Neural-network predictions for materials that may not exist (not first-principles results):

compound  method  result
Co(0001)/Pb-terminated tetragonal perovskite-structured PbTiO3(100) interface  ML-r2SCAN+rVV10 with HSE06 band edges  electron Schottky barrier 1.08 eV
trigonal BaSb2O6(11-20)/cubic MgSe2(100) heterostructure  ML-r2SCAN+rVV10 with HSE06 band edges  VBM of BaSb2O6 relative to MgSe2 -3.09 eV